Estimates for ideal, clean interfaces

{"compound": "Pnma NaMgF3(010) on P21/m ZrS3(001)", "method": "ML-r2SCAN+rVV10", "work of separation per unit area [J m⁻²]": 0.3}